Calculated results with some random noise added

* polar orthorhombic HfO2 (Pca21), F occupying one O site directly beside La occupying one Hf site: approximate HSE06 pair binding energy for a Fermi level at mid-gap 0.6 eV